# Estimates from a network trained on simulations for materials that may not exist (not calculations)

mercury tantalum vanadium selenide (HgTa2V2Se8) in Imm2 / ML-r2SCAN shifted to the HSE06 gap / refractive index along the c axis at 589 nm 3.31
Nb6Fe5In2 intermetallic in Cmmm / ML-DFT (PBEsol) / volume per atom 15.3 Å³/atom
Sr4YP in C2/c / ML-r2SCAN meta-GGA / ρλ along the most favorable axis 49.3 ×10⁻¹⁶ Ω m²
barium palladium sulfide (BaPd2S3) in P41212, (001) face, from the bulk band edges / ML-HSE06 hybrid DFT / conduction band minimum below the vacuum level 3.22 eV
Sr5Zr5Pd8 intermetallic in R-3 / ML-r2SCAN meta-GGA / ε_2^inter(1 eV) 30.3
YIrCa intermetallic in Cmcm / ML-r2SCAN meta-GGA / Re ε_r at 633 nm wavelength -0.4
strontium platinum arsenide (SrPtAs2) in Cmcm / ML-r2SCAN meta-GGA / average sound velocity 2.14 km s⁻¹
thallium lanthanum yttrium selenide (Tl3LaY2Se6) in C2/m / ML-r2SCAN+rVV10 shifted to the HSE06 gap / α_direct at λ = 589 nm 0.0 per μm
MgBe2S3 in Cc / ML-r2SCAN meta-GGA / highest longitudinal piezoelectric charge constant d 1.2 pC/N
scandium manganese germanide (ScMn2Ge2) in I4/mmm / ML-r2SCAN meta-GGA / smallest principal value of unscreened ħω_p 2.49 eV
C16H14FeN6Pd4 in P-1 / ML-r2SCAN+rVV10 and HSE06 / frequency ω of the strongest infrared-active mode 1983 1/cm
CaSb2O6 in P-31m / ML-r2SCAN meta-GGA / band gap E_g neglecting spin-orbit coupling (r2SCAN) 3.69 eV